Estimates for ideal, clean interfaces

Cmcm YGe(111) on I4/mcm CuAl2(101)
functional: estimated r²SCAN+rVV10
work of separation: 2.08 J/m²

Na(100)/Li3Sb(100) interface
functional: estimated r²SCAN+rVV10
remark: this method failed a lab check: work of separation
work of separation: 0.59 J/m²

Be(0001)/GaN(11−20)
functional: estimated r²SCAN+rVV10
remark: this method failed its lab check
work of separation: 1.9 J/m²

IrSi(010)/AlN(0001)A interface
functional: estimated r²SCAN+rVV10
remark: this method failed a lab check: work of separation
work of separation: 2.97 J/m²

FePt(001)/PbBrF(001) interface
functional: estimated r²SCAN+rVV10
remark: this method failed a lab check: work of separation
work of separation: 0.8 J/m²

LaGa2(10-11)/Mo(111) interface
functional: estimated r²SCAN+rVV10
work of separation: 3.1 J/m²

MoSi2(101)/Rb2O(111) interface
functional: estimated r²SCAN+rVV10
remark: this method failed a lab check: work of separation
work of separation: 0.81 J/m²

I4/mmm Gd2BiO2(101) on I4/mmm WSi2(110)
functional: estimated r²SCAN+rVV10
work of separation: 1.66 J/m²

Cmce CoGe2(110) on Fm-3m NaBr(110)
functional: estimated r²SCAN+rVV10
remark: this method failed a lab check: work of separation
work of separation: 0.68 J/m²

Ir3Si(001)/Cu2ZnSnS4(001) interface
functional: estimated r²SCAN+rVV10
remark: this method failed a lab check: work of separation
work of separation: 2.1 J/m²

Be(0001)/Ti2N(111) interface
functional: estimated r²SCAN+rVV10
work of separation: 3.63 J/m²

CdO(100)/Ba2ZnBi2(010) interface
functional: estimated r²SCAN+rVV10
work of separation: 0.87 J/m²

ScAs(100)/PrPt2(100) interface
functional: estimated r²SCAN+rVV10
work of separation: 2.16 J/m²

Nb5Se4(100)/Co2FeAl(111) interface
functional: estimated r²SCAN+rVV10
work of separation: 2.6 J/m²

CuMnAs(001)/TmTl(111) interface
functional: estimated r²SCAN+rVV10
work of separation: 2.5 J/m²

Pd(100)/LaH2(111) interface
functional: estimated r²SCAN+rVV10
work of separation: 3.48 J/m²

Pm-3m YPd3(111) on Pm-3n V3Ge(111)
functional: estimated r²SCAN+rVV10
work of separation: 3.3 J/m²

Au(100)/Ni2In3(01-11) interface
functional: estimated r²SCAN+rVV10
work of separation: 2.23 J/m²

Ir(110)/W2B(211) interface
functional: estimated r²SCAN+rVV10
work of separation: 6.09 J/m²

Ti(10-10)/Mg2SiO4(100) interface
functional: estimated r²SCAN+rVV10
remark: this method failed a lab check: work of separation
work of separation: 2.08 J/m²

Pm-3m PrHg(111) on Fd-3m YIr2(111)
functional: estimated r²SCAN+rVV10
work of separation: 3.93 J/m²

La(001)/rutile-type TiO2(100)
functional: estimated r²SCAN+rVV10
remark: this method failed a lab check: a work of adhesion's change between two substrates
work of separation: 1.89 J/m²

R-3 In6WO12(0001) on R-3m KLaTe2(01-12)
functional: estimated r²SCAN+rVV10
work of separation: 0.96 J/m²

cubic CuI(110)/SrSnO3(001) interface
functional: estimated r²SCAN+rVV10
work of separation: 0.9 J/m²

K2PtS2(011)/GeSe(001) interface
functional: estimated r²SCAN+rVV10
work of separation: 0.31 J/m²

R-3m BaTiF6(01-12) on Pca21 ZrO2(100)
functional: estimated r²SCAN+rVV10
work of separation: 1.34 J/m²

P21 Te2O5(001) on R-3 MgPdF6(01-12)
functional: estimated r²SCAN+rVV10
work of separation: 1.05 J/m²

WB2(0001)/Rh(100) interface
functional: estimated r²SCAN+rVV10
work of separation: 6.45 J/m²

Be(0001)/Ba5Nb4O15(0001) interface
functional: estimated r²SCAN+rVV10
remark: this method failed a lab check: work of separation
work of separation: 0.51 J/m²

CaS(100)/LaOF(001) interface
functional: estimated r²SCAN+rVV10
work of separation: 1.4 J/m²

Ca(001)/KTaO3(110)
functional: estimated r²SCAN+rVV10
remark: this method failed a lab check: a work of adhesion's change between two substrates
work of separation: 1.44 J/m²

Pt(110)/Li2S(110) interface
functional: estimated r²SCAN+rVV10
remark: this method failed a lab check: work of separation
work of separation: 2.06 J/m²